Estimates for ideal, clean interfaces

Formula; Functional; Remark; Work of separation [J/m²]
cubic Ir (111)/tetragonal Ga2Te5 (100) stack; ML-predicted r²SCAN+rVV10; this method failed a lab check: work of separation; 1.7
tetragonal MoSi2 (110)/cubic K2Se (111) stack; ML-predicted r²SCAN+rVV10; this method failed a lab check: work of separation; 0.4
cubic Sc3InN (100)/hexagonal Nb4AlC3 (0001) stack; ML-predicted r²SCAN+rVV10; -; 3
matlockite-type CaHBr (001)/tetragonal Ga2AsP (100) [zincblende (110)] stack; ML-predicted r²SCAN+rVV10; -; 0.2
full-Heusler Co2MnSn (110)/cubic GaAs (110) stack; ML-predicted r²SCAN+rVV10; this method failed a lab check: work of separation; 1.9
MgCu2-type ScNi2 (100)/body-centered cubic Nb (100) stack; ML-predicted r²SCAN+rVV10; -; 4.5
hexagonal TiSe (10-10)/cubic Si (111) stack; ML-predicted r²SCAN+rVV10; this method failed a lab check: work of separation; 1.5
scheelite HfGeO4 (001)/quartz-type AlAsO4 (10-12) stack; ML-predicted r²SCAN+rVV10; -; 1.7
body-centered cubic Ta (111)/hexagonal ScTe (10-10) stack; ML-predicted r²SCAN+rVV10; -; 1.9
hexagonal Ru (0001)/NaCl-type LiI (100) stack; ML-predicted r²SCAN+rVV10; this method failed a lab check: work of separation; 0.7
tetragonal Mo5Si3 (101)/oP10-CrB4 (001) stack; ML-predicted r²SCAN+rVV10; -; 4.6
Pt(001) on TiSi(210) (FeB structure); ML-predicted r²SCAN+rVV10; this method has passed no lab check, and failed one on pairs that react; 4.7
cubic YB6 (110)/B1 NdTe (100) stack; ML-predicted r²SCAN+rVV10; -; 1.6
B2 HoHg (110)/CsCl-type TbMg (111) stack; ML-predicted r²SCAN+rVV10; -; 2.1
cubic CoSi (110)/FeB-type TiB (001) stack; ML-predicted r²SCAN+rVV10; -; 4.4
Cmcm Nb2B3(010) on I-42d ZnCN2(110); ML-predicted r²SCAN+rVV10; this method failed a lab check: work of separation; 1.8
body-centered cubic Mo (110)/trigonal MgO2H2 (0001) stack; ML-predicted r²SCAN+rVV10; this method failed a lab check: work of separation; 0.4
trigonal SrZn2As2 (10-11)/tetragonal AgLaOS (001) stack; ML-predicted r²SCAN+rVV10; -; 1.3
Ni (001) bonded to BaF2 (110) (fluorite type); ML-predicted r²SCAN+rVV10; this method failed a lab check: a work of adhesion's change between two substrates; 0.6
Pm-3n Nb3Pt(100) on P63/mmc Er(10-10); ML-predicted r²SCAN+rVV10; -; 3.5
FeB-type TiB (101)/tetragonal TaRu (101) stack; ML-predicted r²SCAN+rVV10; -; 4.8
cubic Ta3Al2C (100)/cubic Nb3Al2C (100) stack; ML-predicted r²SCAN+rVV10; -; 5
Mg(0001) on VB(101) (CrB structure); ML-predicted r²SCAN+rVV10; this method has passed no lab check, and failed one on pairs that react; 2.4
Fm-3m Cu(111) on Pnma PdSi(101); ML-predicted r²SCAN+rVV10; -; 2.8
Pm-3m SmRh(110) on P3121 AlAsO4(10-12); ML-predicted r²SCAN+rVV10; this method failed a lab check: work of separation; 2.9
P4/nmm HfSiS(001) on P6422 TaSi2(0001); ML-predicted r²SCAN+rVV10; -; 1
cubic FeRh (111)/trigonal Ti6O (0001) stack; ML-predicted r²SCAN+rVV10; -; 4.3
P-6m2 MoC(10-10) on Cmcm YGe(010); ML-predicted r²SCAN+rVV10; -; 3
hexagonal Nb2GaC (0001)/orthorhombic ZrPtGe (100) stack; ML-predicted r²SCAN+rVV10; -; 4.2
Fm-3m Al(100) on P63/mmc WSe2(0001); ML-predicted r²SCAN+rVV10; this method failed a lab check: work of separation; 0.4
face-centered cubic Rh (111)/rhombohedral CdCN2 (01-12) stack; ML-predicted r²SCAN+rVV10; this method failed a lab check: work of separation; 1.3
cubic CdS (110)/hexagonal BaAgP (10-10) stack; ML-predicted r²SCAN+rVV10; -; 0.6